crystal; space group; system; functional; remark; result
Ru3Fe on amorphous ZrO2; -; -; ML-r2SCAN; "a learned potential made the glass; this method failed a lab check"; effective work function 4.47 eV
Ge0.11Si0.16Te0.65Se0.08 glass; -; -; ML-r2SCAN+D3; a learned potential made the glass; estimated gap without tail states 1.13 eV
In0.5Al0.5As/GaAs0.375P0.625 heterojunction on a (001) InP substrate; -; -; ML-HSE06 + SOC; this method failed a lab check; electron barrier from the first layer into the second -0.09 eV
Sc3RhGa5; Amm2; -; ML-r2SCAN; -; formation energy -0.77 eV per atom
Sc4GeS3; R-3m; (01-15) surface; ML-r2SCAN; -; work function 3.27 eV
MgSc4; I4/m; (001) surface plane; ML-r2SCAN; -; work function 3.38 eV
In0.66Al0.23Si0.11O1.555 glass; -; -; ML-r2SCAN+rVV10; a learned potential made the glass; formation energy -2.25 eV/atom
La2Sc2Sn2C; I4/mmm; -; ML-r2SCAN; -; shear modulus 47.4 GPa
SrPtS2; F23; -; ML-HSE06; -; electronic permittivity 6.29
Ba3Sr2Ge2N6; C2/c; (110) surface plane; ML-r2SCAN; -; surface energy 0.76 J/m²
MoPt2Si3 contact to InGaP2(001); -; -; ML-r2SCAN; -; interface energy 0.78 J/m²
MgCoB4; P6/mmm; neutral vacant cobalt site, Co-rich chemical potentials; ML-r2SCAN; -; formation energy 1.65 eV